ML-HSE06 predicts that F on O's site in ZrMo3O8 (P3m1) (remark: further charges may be stable) has a transition level above valence band (+1/0) of 1.69 eV.

ML-HSE06 predicts that N replacing P in MgP2 (P43212) (remark: further charges may be stable) has a transition level above valence band (+1/0) of 0.11 eV.

ML-DD-RSH-CAM predicts that a F vacancy in SrSnF6 (R-3) (remark: further charges may be stable) has a transition level above valence band (+1/0) of 8.77 eV.

ML-HSE06 gives a Te-on-Hg antisite in HgBeTe2 (P2) (remark: further charges may be stable) a transition level above valence band (+1/0) of 0.30 eV.

ML-DD-RSH-CAM predicts that Mg on Ga's site in La3GaO6 (Cmc21) (remark: further charges may be stable) has a transition level above valence band (+1/0) of 1.16 eV.

ML-r2SCAN with HSE06 band edges gives Br on O's site in MgZnO2 (P3m1) (remark: further charges may be stable) a transition level above valence band (+1/0) of 3.48 eV.

ML-r2SCAN with HSE06 band edges predicts that F on O's site in Sr3GeO (Pm-3m) (remark: further charges may be stable) has a transition level above valence band (+1/0) of 0.31 eV.

ML-r2SCAN with HSE06 band edges gives Eu replacing Zn in Sr2ZnS3 (Pnma) (remark: further charges may be stable) a transition level above valence band (+1/0) of 1.26 eV.

ML-DD-RSH-CAM gives Sr replacing K in NaKS (Pnma) (remark: further charges may be stable) a transition level above valence band (+1/0) of 4.81 eV.

ML-r2SCAN with HSE06 band edges gives a Ni self-interstitial in Y3Au3Ni4 (I-43d) (remark: further charges may be stable) a transition level above valence band (+1/0) of 0.58 eV.

ML-r2SCAN with HSE06 band edges gives a Ba-on-Te antisite in BaAl2TeO6 (Pc) (remark: further charges may be stable) a transition level above valence band (+1/0) of 1.16 eV.

ML-r2SCAN with HSE06 band edges predicts that a Te vacancy in Sr2TeH2 (I4/mmm) (remark: further charges may be stable) has a transition level above valence band (+1/0) of 1.95 eV.

ML-r2SCAN with HSE06 band edges predicts that S replacing Sb in Sr3Al3Ge2SbO14 (P321) (remark: further charges may be stable) has a transition level above valence band (+1/0) of 3.25 eV.

ML-HSE06 gives Eu replacing Sr in Sr2In2O5 (Ima2) (remark: further charges may be stable) a transition level above valence band (+1/0) of 1.73 eV.

ML-r2SCAN with HSE06 band edges predicts that a Nb vacancy in Ag3NbTe2S2 (Cmm2) (remark: further charges may be stable) has a transition level above valence band (+1/0) of 0.35 eV.

ML-DD-RSH-CAM predicts that a Na vacancy in Fr2NaScF6 (P2) (remark: further charges may be stable) has a transition level above valence band (+1/0) of 2.15 eV.

ML-HSE06 predicts that a Se-on-Ba antisite in ordered BaSe0.25S0.75 (P-43m) (remark: further charges may be stable) has a transition level above valence band (+1/0) of 0.81 eV.

ML-r2SCAN with HSE06 band edges predicts that N replacing O in Na3InO3 (I-43m) (remark: further charges may be stable) has a transition level above valence band (+1/0) of 1.06 eV.

ML-r2SCAN with HSE06 band edges gives an O vacancy in Ga2Mo3O12 (Pbcn) (remark: further charges may be stable) a transition level above valence band (+1/0) of 4.05 eV.

ML-r2SCAN with HSE06 band edges predicts that a H vacancy in Ge7H6C14O9 (P21/m) (remark: further charges may be stable) has a transition level above valence band (+1/0) of 0.92 eV.

ML-r2SCAN with HSE06 band edges predicts that O vacancy in NaLiC2O4 (P-1) (remark: further charges may be stable) has a transition level above valence band (+1/0) of 1.87 eV.

ML-DD-RSH-CAM gives an As vacancy in Cd2GeAs4 (Pnma) (remark: further charges may be stable) a transition level above valence band (+1/0) of 0.44 eV.

ML-HSE06 predicts that a Sb vacancy in Cs3Sb (P63/mmc) (remark: further charges may be stable) has a transition level above valence band (+1/0) of 0.73 eV.

ML-HSE06 predicts that O replacing N in B1 AlN (remark: further charges may be stable) has a transition level above valence band (+1/0) of 5.67 eV.